Surrogate-model predictions for possibly hypothetical materials:

Rb₂FeCl₃F (Immm)
functional: ML-r2SCAN+U+rVV10
hole mass: 11.1 m_e

C₈H₅BrAg₂O₆ (P1̄)
functional: ML-r2SCAN+rVV10
electron effective mass: 4.5 electron masses

FrMgSb (Pnma), Ge on Sb's site
functional: ML-r2SCAN with HSE06 band edges
remark: further charges may be stable
transition level above valence band (0/-1): 0.53 eV

Fe₃CuIr₄ (I4/mmm)
functional: ML-DFT-r2SCAN
bulk modulus: 250 GPa

amorphous Ba39As27W23Ga11 oxide
functional: ML-r2SCAN with HSE06's shift
remark: a learned potential made the glass; this method failed a lab check
estimated Tauc gap: 4.66 eV

Ba₂CrUO₆ (P2₁/c)
functional: ML-r2SCAN+U
estimated band gap: 2.06 eV

amorphous Cu₆₃Ti₁₈Ni₅N₁₄ (at.%)
functional: ML-DFT-r2SCAN
remark: a learned potential made the glass
density: 7.47 g/cm³

In₀.₃₁₂₅Ga₀.₆₈₇₅As₀.₇₅Sb₀.₂₅/MgSSe (Se content 81.25%) interface grown on InP(001)
functional: ML-HSE06 with spin–orbit coupling
remark: this method failed a lab check
hole barrier from the first layer into the second: 2.17 eV

amorphous (PbO)₀.₅₅(TiO₂)₀.₄₅
functional: ML-r2SCAN+rVV10
remark: a learned potential made the glass
density: 6.75 g/cm³

Ca₂MgTiO₆ (I4/mmm)
functional: ML-r2SCAN+U
estimated band gap: 0.90 eV

Pb(001) on BeO(10−10) (wurtzite structure)
functional: ML-r2SCAN+rVV10
remark: this method failed a lab check
work of separation: 0.33 J/m²

K₂NiMnS₄ (Fddd), (031) facet
functional: ML-DFT-r2SCAN
work function: 4.40 eV

SiGe (Ge content 87.5%)/SiGe (Ge content 84.375%) interface grown on Si(001)
functional: ML-HSE06 with spin–orbit coupling
remark: this method failed a lab check
electron barrier from the first layer into the second: -0.01 eV

Y₈Al₈Ga₄Ni₃Ag₈Ir (Pm)
functional: ML-DFT-r2SCAN
plasma frequency: 3.07 eV

amorphous SiO₂/HfO₂ stack with an oxide layer whose cations are 75% tantalum and 25% yttrium
functional: ML-DFT-r2SCAN
remark: a learned potential made the glass; this method failed a lab check; the HfO2 is largely crystalline
threshold shift: -0.167 V

Pr₆Sc₇Ga₃C₆O₃₆ (Pmmm)
functional: ML-DFT-r2SCAN
electronic permittivity: 3.88